Estimates, from a fitted model

# ML-estimated modulus of rigidity [GPa]; ML-estimated bulk modulus [GPa]; ML-estimated energy of formation [eV/atom]; ML-estimated thermal conductivity [W/(cm K)]
BaNaF3, 31 55 -3.7 0.027
FeIO3F, 28 51 -1.3 0.021
CaMoAl, 42 80 -0.15 0.12
GdS2, 44 90 -2.0 0.021
Gd0.5Ti0.5B1.97, 180 190 -0.9 0.43
Sc0.31In0.69PO4 (Cmcm), 54 100 -2.6 0.041
In3SnRh6, 64 170 -0.44 0.15
LiCdInS3, 17 45 -1.0 0.034
C6SO6, 5.8 11 -0.56 0.033